Machine-learning estimates, not calculations

wurtzite GaN (space group P6$_{3}$mc), complex formed by the gallium self-interstitial and the gallium self-interstitial | ML-estimated HSE06 (remark: shallow levels aren't counted) | transition level above valence band (+2/+1): 2.78 eV
diamond-cubic Ge, complex formed by a substitutional phosphorus impurity and a substitutional sulfur impurity | ML-HSE06 | binding energy (positive if they attract) (P_Ge(+1) + S_Ge(0) + 2 e⁻ → P_Ge–S_Ge(-1)): 0.94 eV
HfZrO4 (space group Pc), Sc on Zr's site next to interstitial Cu, an ordered alloy | ML-predicted HSE06 | binding energy (positive if they attract) (Sc_Zr(0) + Cu_i(+2) → Sc_Zr–Cu_i(+2)): 0.68 eV
3C-SiC, complex formed by a bismuth atom occupying a silicon lattice site and a carbon monovacancy | estimated HSE06 (remark: shallow levels aren't counted) | transition level above valence band (+2/+1): 0.95 eV
monoclinic ZrO2 (space group P21/c), vacancy of Zr next to interstitial Cu | surrogate HSE06 | binding energy (positive if they attract) (v_Zr(-3) + Cu_i(+2) → v_Zr–Cu_i(-1)): 3.99 eV
2H-WS$_{2}$, complex formed by a magnesium atom occupying a tungsten lattice site and an interstitial potassium atom | ML-HSE06 (remark: shallow levels aren't counted) | transition level above valence band (-1/-2): 0.65 eV
alpha-quartz SiO$_{2}$, complex formed by a nitrogen atom occupying an oxygen lattice site and the oxygen self-interstitial | ML-estimated HSE06 | binding energy (positive if they attract) (N_O(-1) + O_i(0) → N_O–O_i(-1)): 1.98 eV
ZrSiO4 (space group I41/amd), Sn on Si's site next to Zn on Si's site | ML-estimated HSE06 | binding energy (positive if they attract) (Sn_Si(0) + Zn_Si(0) → Sn_Si–Zn_Si(0)): 0.24 eV
beta-Ga2O3 (space group C2/m), interstitial O next to interstitial vanadium (V, which isn't a vacancy) | surrogate HSE06 | binding energy (positive if they attract) (O_i(-2) + vanadium_i(+2) → O_i–vanadium_i(0)): 2.54 eV
monoclinic HfO$_{2}$, complex formed by a molybdenum atom occupying a hafnium lattice site and a nickel atom occupying a hafnium lattice site | ML-predicted HSE06 (remark: shallow levels aren't counted) | transition level above valence band (0/-1): 3.09 eV
bixbyite Y$_{2}$O$_{3}$ (space group Ia-3), Co$_{i}$ diffusion, q = +2 | ML-estimated HSE06 | migration barrier: 1.16 eV
corundum (Al$_{2}$O$_{3}$), complex formed by a silicon atom occupying an aluminum lattice site and an interstitial beryllium atom | surrogate HSE06 | binding energy (positive if they attract) (Si_Al(+1) + Be_i(0) → Si_Al–Be_i(+1)): 1.03 eV
A-type La$_{2}$O$_{3}$, complex formed by an interstitial beryllium atom and the oxygen self-interstitial | ML-HSE06 | binding energy (positive if they attract) (Be_i(+2) + O_i(-2) → Be_i–O_i(0)): 1.19 eV
In2O3 (space group Ia-3), N migration by the vacancy mechanism, bixbyite, on O's site, paired with a vacancy of O, charge +3 | surrogate r²SCAN | migration barrier: 1.37 eV